ML-r²SCAN+rVV10 with HSE06 band edges predicts that Pn-3m Cu2O(111) with a Pmc21 ScAlN2(100) [wurtzite (11-20)] overlayer has a barrier height for holes going from ScAlN2 to Cu2O of -0.55 eV.
ML-r²SCAN+rVV10 with HSE06 band edges gives R-3m Ba2NF(10-14) with a Fm-3m SrTe(100) overlayer a barrier height for holes going from SrTe to Ba2NF of -0.31 eV.
ML-r²SCAN+rVV10 with HSE06 band edges gives P2/c GdTaO4(001) with an I4/mmm Dy2O2Te(103) overlayer (remark: 4f levels left out) a barrier height for holes going from Dy2O2Te to GdTaO4 of 3.70 eV.
ML-r²SCAN+rVV10 with HSE06 band edges predicts that P42/mnm MgSb2O6(001) on Fd-3m Lu2Sn2O7(110) has a barrier height for holes going from MgSb2O6 to Lu2Sn2O7 of 0.09 eV.
ML-r²SCAN+rVV10 with HSE06 band edges gives Fm-3m Cs2PtCl6(110) with an Ia-3 Lu2O3(110) overlayer, coincidence cell 2 a barrier height for holes going from Lu2O3 to Cs2PtCl6 of 1.46 eV.
ML-r²SCAN+rVV10 with HSE06 band edges predicts that Fm-3m ZrO2(111) with an I-42d MgGeAs2(001) overlayer has a barrier height for holes going from MgGeAs2 to ZrO2 of 3.24 eV.
ML-r²SCAN+rVV10 with HSE06 band edges predicts that P-4m2 AlInP2(100) [zincblende (110)] with an I4/mcm KInTe2(110) overlayer has a barrier height for holes going from KInTe2 to AlInP2 of 0.53 eV.
ML-r²SCAN+rVV10 with HSE06 band edges predicts that Fd-3m La2Sn2O7(100) with a Fm-3m CaS(100) overlayer has a barrier height for holes going from CaS to La2Sn2O7 of 1.50 eV.
ML-r²SCAN+rVV10 with HSE06 band edges gives P63/mmc MoTe2(0001) with a Fdd2 Au2O3(100) overlayer a barrier height for holes going from Au2O3 to MoTe2 of -1.01 eV.
ML-r²SCAN+rVV10 with HSE06 band edges gives R-3m LiCoO2(0001) on R-3m NaScO2(10-14) a barrier height for holes going from LiCoO2 to NaScO2 of 0.38 eV.
ML-r²SCAN+rVV10 with HSE06 band edges predicts that P-3m1 ZrSe2(0001) on P3221 CaIr2P2(10-10) has a barrier height for holes going from ZrSe2 to CaIr2P2 of -0.48 eV.
ML-r²SCAN+rVV10 with HSE06 band edges gives I4/mmm BaO2(001) with an Immm LiC(011) overlayer a barrier height for holes going from LiC to BaO2 of -0.62 eV.
ML-r²SCAN+rVV10 with HSE06 band edges gives F-43m ZnSe(110) with a P42/mnm FeGa3(001) overlayer, coincidence cell 2 a barrier height for holes going from FeGa3 to ZnSe of 0.94 eV.
ML-r²SCAN+rVV10 with HSE06 band edges predicts that Pm-3m BaZrO3(110) with a P-4m2 Si3Ge(110) [diamond structure (100)] overlayer, coincidence cell 2 has a barrier height for holes going from Si3Ge to BaZrO3 of 3.80 eV.
ML-r²SCAN+rVV10 with HSE06 band edges gives R3m BTe(0001) with an I4/mmm Nd2O2Te(103) overlayer (remark: 4f levels left out) a barrier height for holes going from Nd2O2Te to BTe of 0.59 eV.
ML-r²SCAN+rVV10 with HSE06 band edges gives I-4 ZnGa2Se4(100) on P63mc ZnO(10-10) a barrier height for holes going from ZnGa2Se4 to ZnO of -0.11 eV.
ML-r²SCAN+rVV10 with HSE06 band edges gives I4/mmm Ba3In2O6(001) with a Fm-3m Mg2Si(110) overlayer a barrier height for holes going from Mg2Si to Ba3In2O6 of 2.26 eV.
ML-r²SCAN+rVV10 with HSE06 band edges predicts that Cmcm InPO4(010) on R-3m Ba2NF(01-12), fit 2 has a barrier height for holes going from InPO4 to Ba2NF of -3.56 eV.
ML-r²SCAN+rVV10 with HSE06 band edges predicts that Immm Sr2PdO3(001) with an I4/mmm SnF4(001) overlayer has a barrier height for holes going from SnF4 to Sr2PdO3 of -4.41 eV.
ML-r²SCAN+rVV10 with HSE06 band edges predicts that P42/mnm RuIn3(001) on F-43m GaAs(110), fit 2 has a barrier height for holes going from RuIn3 to GaAs of 0.28 eV.
ML-r²SCAN+rVV10 with HSE06 band edges gives Cmc21 Ge2ON2(100) on F-43m HfPdSn(110) a barrier height for holes going from Ge2ON2 to HfPdSn of -2.51 eV.
ML-r²SCAN+rVV10 with HSE06 band edges gives R-3m RbPrSe2(10-14) with a Fm-3m MgO(100) overlayer, coincidence cell 3 (remark: 4f levels left out) a barrier height for holes going from MgO to RbPrSe2 of -1.64 eV.
ML-r²SCAN+rVV10 with HSE06 band edges predicts that Fdd2 Sr3As4(010) on I-42d CuBSe2(101) has a barrier height for holes going from Sr3As4 to CuBSe2 of 0.29 eV.
ML-r²SCAN+rVV10 with HSE06 band edges predicts that P4/nmm PrOCl(001) on R-3m Ba3Nb2O8(01-12) (remark: 4f levels left out) has a barrier height for holes going from PrOCl to Ba3Nb2O8 of 0.06 eV.